Estimates, from a fitted model

Each compound, then its ML-estimated mean atomic volume [Å³]
Na3PdPb2 | 25.5
Sc2PbSe4 | 24.5
Na7Al2Ga13H4O28 | 11.82
CsH4Ru5C7S3 | 15.30
TbSiRh | 18.00
Ca4V2(S2O7)3 | 13.14
AsC2CaLiO6 | 12.07
C4H4SNBrO | 12.76
Rb6GaSb3 | 40.9
Er2Cu2GeO7 | 11.87
Nb6Tl2PbF18 | 14.84
CsLa2Sb3F16 | 16.69
K4As21Cl (Cmcm, No. 63) | 28.1
KNi(PO4)F·2H2O | 10.74
C3H2As2SBr4 | 21.7
CdB2S4 | 18.00
Yb3SrO | 28.0
BrH2O2Yb | 12.51
Ag3CrO4F | 14.24
La1.4Sr0.8Ca0.8Mn1.2Ge0.8O7 | 12.85
LaB4Ru3 | 12.43
LaYbLu2NiS7 | 21.1
Cs2AgSbO4 | 22.4
SbBrO2Cl6 | 26.8
Al20YCr2 | 16.42
PdH4C5BrNCl (P21/c, No. 14) | 14.08
AgCd2PO4 | 13.91
FeH5Ru2SN2O3 | 10.52
K3MoNO3 | 20.0
Ta4Cu7Br2O15 | 13.92
BaAl2In6P6O28 | 12.41
Na2RbTbP2O8 | 13.70